Formula, Space group, Functional, Result
V2Ni3Pd, "Pbca, No. 61", "ML-r2SCAN, quasi-harmonic to first order", mean linear thermal expansion at 300 K by r2SCAN 10.3 10⁻⁶/K
MgSc2Se4, Imma, ML-r2SCAN meta-GGA, mean linear thermal expansion at 300 K 10.0 ppm/K